Estimates for ideal, clean interfaces

Cu2GeTe3 (101) on InS (101) by estimated r2SCAN+rVV10 (remark: this method failed a lab check: work of separation) => interface separation energy 0.65 J/m2
Nb2GaC (10-10) on LaZn (110) by estimated r2SCAN+rVV10 => interface separation energy 1.95 J/m2